Rough figures, taken from calculations and perturbed at random.

With approximate r²SCAN, the E_seg at the most stable site for Se in Rh at 900 K is about -1.62 eV.
The barrier height for holes going from MoSSe to MoSeS obtained with approximate r2SCAN+rVV10 with HSE06 band edges for MoSeS on MoSSe (remark: this method failed a lab check: barrier for holes) is about 0.22 eV.
The approximate r²SCAN prediction for the E_seg at the most stable site of Mg dissolved in Ta at 850 K is about -0.7 eV.
Going by approximate r2SCAN (VASP, on a learned potential's structure, cutoff ev: 450, mesh ang: 48), the average segregation energy per defect for a Σ11(113) grain boundary in Cu with C in hole 1, in a 3-fold cell should be about -0.75 eV.
For a system consisting of Ni dissolved in Co at 400 K, the approximate r²SCAN Gibbs free energy of grain boundary segregation is about 0.0 eV.
Approximate HSE06+SOC impurity segregation energy from the bulk for Ga for Si in plane 4 (site 1, with 4 Si as neighbours) at a contact of amorphous Ti0.50Si0.50 on Si, sample 11: about -0.98 eV.
Approximate PBE0 predicts the (0/2+) CTL above the VBM for the O vacancy complexed with the O vacancy in wurtzite ZnO (P6_3mc) to be about 1.88 eV.
The approximate r2SCAN+rVV10 separation work for TiAl(101)/fluorite-type CaF2(111) (remark: this method failed a lab check: a work of adhesion's change between two substrates) is about 0.7 J m⁻².
The approximate r²SCAN prediction for the relative energy of an interstitial in the bulk of In0.5Ga0.5As (main interface site as zero) of the copper interstitial at the interface between In0.5Ga0.5As and the InP(001) substrate (at a coverage of 1.43 × 10¹⁴ atoms cm⁻²) is about 0.0 eV.
Within approximate r²SCAN, the Gibbs free energy of grain boundary segregation for Os in Ru at 400 K comes to about -0.2 eV.
Within the approximate HSE approximation, the binding energy for neutral defects (positive = bound) for a vacancy of Ga next to interstitial H in beta-Ga2O3 (C2/m) (remark: v_Ga–H_i can rearrange into a lower defect; v_Ga can rearrange into a lower defect) takes the value about 4.0 eV.
The short answer is that the approximate r²SCAN work of separation W_sep without relaxation for a crystalline Nb3Mo gate on amorphous HfO2, with 4.5 O/nm² at the interface (remark: a learned potential made the glass) is 3.05 J m⁻².
Using approximate r2SCAN+rVV10 with HSE06 band edges, we find that the barrier height for electrons going from Mg2Sn to SiC2N4 for Mg2Sn(111) with a SiC2N4(111) overlayer is about 2.7 eV.
Using approximate r2SCAN+rVV10 with HSE06 band edges, we find that the barrier height for holes going from CaI2 to BN for BN on CaI2 (remark: this method failed a lab check: barrier for holes) is about 0.0 eV.
